Estimates, from a fitted model

Columns: ML-estimated bulk modulus [GPa]; ML-estimated formation enthalpy [eV/atom]; ML-estimated Debye temperature [kelvins]; ML-estimated melting temperature [kelvin]
Ba(SeO3)2 [Cmcm] = 30.7 -1.54 220 790
Ho₀.₉₆Ni₀.₀₄ = 42.2 -0.10 180 1400
DyMn₄Al₆Cr₂ = 109 -0.30 491 1500
MgMn₂Ag₄GeO₉ = 130 -1.45 346 1300
KCoAs = 29.8 -0.38 216 1100
Tl1.92Cd0.08Mn2O7 = 205 -1.45 380 1400
Ba₂SrCo₂O₇ = 81 -2.20 327 1500
HPt [Fm3̄m] = 217 0.09 256 1000